# Machine-learning estimates for possibly hypothetical materials

crystal, symmetry, method, remark, result
tetragonal B2SO6, No. 121, ML-r2SCAN+rVV10, -, mean lattice thermal conductivity with one isotope of each element at 300 K by the Boltzmann equation in r2SCAN 21.5 W/(m K)
Tl2Sr2(SO4)3, P213, ML-HSE, -, static permittivity 12.3
tetragonal Ru2VGe, No. 123, ML-r²SCAN, -, resistivity at 300 K 41.4 μΩ cm
"junction between Cd0.875Mg0.125S0.8125Se0.1875 and InP, strained to InP (001)", -, ML-HSE06 + SOC, this method failed a lab check, hole barrier from the first layer into the second -0.85 eV